Machine-learning estimates, not calculations

| Crystal | Functional | Work of separation [J/m²] |
|---|---|---|
| α-W(111) on a L12 VIr₃(100) substrate | surrogate r2SCAN+rVV10 | 5.68 |
| hexagonal Ru(101̄0) on a Td-WTe₂(001) substrate | surrogate r2SCAN+rVV10 | 1.82 |